Estimated by a model fitted to DFT

{"formula": "Ag2BaGeS4 (110) (I-42m) grown on Ba2PCl (0001) (R-3m)", "xc": "surrogate r2SCAN+rVV10", "work of separation [J/m²]": 0.7}
{"formula": "Pd (110) (Fm-3m) grown on InI (010) (Cmcm)", "xc": "surrogate r2SCAN+rVV10", "remark": "this method failed a lab check: work of separation", "work of separation [J/m²]": 1.9}
{"formula": "V8N (100) (P4_2/mnm) grown on MoTe2 (0001) (P6_3/mmc)", "xc": "surrogate r2SCAN+rVV10", "remark": "this method failed a lab check: work of separation", "work of separation [J/m²]": 1.9}
{"formula": "FeCo (110) (Pm-3m) grown on SrMg2Bi2 (0001) (P-3m1)", "xc": "surrogate r2SCAN+rVV10", "remark": "this method failed a lab check: work of separation", "work of separation [J/m²]": 1.8}
{"formula": "FeNi (100) (P4/mmm) grown on V2O5 (001) (P2_1/m)", "xc": "surrogate r2SCAN+rVV10", "remark": "this method failed a lab check: work of separation", "work of separation [J/m²]": 2.7}
{"formula": "TaNi3 (010) (Pmmn) grown on Pd3Sn (110) (Pm-3m)", "xc": "surrogate r2SCAN+rVV10", "work of separation [J/m²]": 4.3}
{"formula": "Mg (0001) (P6_3/mmc) grown on ScS (100) (Fm-3m)", "xc": "surrogate r2SCAN+rVV10", "work of separation [J/m²]": 0.8}
{"formula": "SrTl (110) (Pm-3m) grown on Nb3Si2 (110) (P4/mbm)", "xc": "surrogate r2SCAN+rVV10", "work of separation [J/m²]": 2.5}
{"formula": "SrTl (110) (Pm-3m) grown on MoSi2 (110) (I4/mmm)", "xc": "surrogate r2SCAN+rVV10", "work of separation [J/m²]": 1.9}
{"formula": "InSe (0001) (P6_3/mmc) grown on KNdTe2 (10-11) (R-3m)", "xc": "surrogate r2SCAN+rVV10", "work of separation [J/m²]": 0.2}
{"formula": "YbHg (110) (Pm-3m) grown on TiAl3 (112) (I4/mmm)", "xc": "surrogate r2SCAN+rVV10", "work of separation [J/m²]": 2.2}
{"formula": "Pd (111) coating on B-type pentoxide-structured Ta2O5 (110)", "xc": "surrogate r2SCAN+rVV10", "remark": "this method failed a lab check: a work of adhesion's change between two substrates", "work of separation [J/m²]": 1.3}
{"formula": "Ta (110) (Im-3m) grown on CaGe2O5 (010) (P-1)", "xc": "surrogate r2SCAN+rVV10", "remark": "this method failed a lab check: work of separation", "work of separation [J/m²]": 2.6}
{"formula": "LaCuO3 (01-12) (R-3c) grown on AgAuF4 (100) (I4/mcm)", "xc": "surrogate r2SCAN+rVV10", "remark": "this method failed a lab check: work of separation", "work of separation [J/m²]": 1.7}
{"formula": "C2/m NbSb2(20-1) on Cmcm VB(010)", "xc": "surrogate r2SCAN+rVV10", "work of separation [J/m²]": 3.1}
{"formula": "BaSnO3 (110) (Pm-3m) grown on ZnSnP2 (101) (I-42d)", "xc": "surrogate r2SCAN+rVV10", "work of separation [J/m²]": 1.3}